Output of a DFT surrogate.

- HfN(100)/ML arsenene contact: ML-r²SCAN+rVV10 with HSE06 band edges (remark: this method failed a lab check) ΦBn 0.44 eV
- K2CdGe2O6 [C222_1]: ML-DFT-r2SCAN static k value 8.5
- Mg2OS [Pmmn], (001)-oriented surface, from the bulk band edges: ML-DFT-HSE06 ionisation energy 5.88 eV
- ordered CdSe0.75S0.25 [P-43m], temperature: 300: ML-DFT-r2SCAN average LTC at room temperature excluding isotope scattering, from r2SCAN Boltzmann transport calculations 6.9 W/(m·K)
- Fr12Zn5GeSe12 [P1]: ML-r²SCAN+rVV10 shear modulus μ 6.3 GPa
- MgZr6InFe2Ni3 [P4/mmm], (001)-oriented surface: ML-DFT-r2SCAN E_ads of OH (r2SCAN) -1.82 eV
- MgSi2C2 [P-6m2]: ML-DFT-r2SCAN shear modulus μ 119 GPa
- amorphous Zr0.8La0.2O1.9/4H-SiC interface: ML-r²SCAN with hybrid band edges (remark: a learned potential made the glass; this method failed a lab check) conduction band offset (Zr0.8La0.2O1.9 minus 4H-SiC) 0.32 eV